# Values estimated by a neural network (not calculations)

amorphous La0.6Al0.4O0.91N0.39 in contact with 4H-SiC / ML-r²SCAN with hybrid band edges (remark: a learned potential made the glass; this method failed a lab check) / electron barrier: 0.19 eV
amorphous Pr0.7Nd0.3O1.5 in contact with 4H-SiC / ML-r²SCAN with hybrid band edges (remark: a learned potential made the glass; this method failed a lab check; 4f levels left out) / electron barrier: -0.23 eV
amorphous Al0.6La0.4O1.5 in contact with GaN / ML-r²SCAN with hybrid band edges (remark: a learned potential made the glass; this method failed a lab check) / electron barrier: 2.17 eV
amorphous C0.7Ta0.3O2.15 in contact with 4H-SiC / ML-r²SCAN with hybrid band edges (remark: a learned potential made the glass; this method failed a lab check) / electron barrier: 1.11 eV
amorphous GeO1.71N0.19 in contact with Si / ML-r²SCAN with hybrid band edges (remark: a learned potential made the glass; this method failed a lab check) / electron barrier: 0.45 eV
amorphous La0.6Zn0.4O1.3 on GaN / ML-r²SCAN with hybrid band edges (remark: a learned potential made the glass; this method failed a lab check) / electron barrier: 0.99 eV
amorphous BaO in contact with Ge / ML-r²SCAN with hybrid band edges (remark: a learned potential made the glass; this method failed a lab check) / electron barrier: 1.59 eV
amorphous Mg0.5Ti0.5O1.29N0.14 in contact with 1L-MoS2 / ML-r²SCAN with hybrid band edges (remark: a learned potential made the glass; this method failed a lab check) / electron barrier: 1.76 eV